Machine-learning estimates, not calculations

MgAg(100) on an YSb(100) substrate
functional: ML-estimated r²SCAN+rVV10
interfacial work of separation: 1.22 J/m²

CuAl2(110) on an Y5Ge3(10-10) substrate
functional: ML-estimated r²SCAN+rVV10
interfacial work of separation: 2.39 J/m²

AgGaTe2(110) on a ScPdSb(110) substrate
functional: ML-estimated r²SCAN+rVV10
interfacial work of separation: 1.63 J/m²

Pt2Si(100) on a SiSe2(100) substrate
functional: ML-estimated r²SCAN+rVV10
remark: this method failed a lab check: work of separation
interfacial work of separation: 0.42 J/m²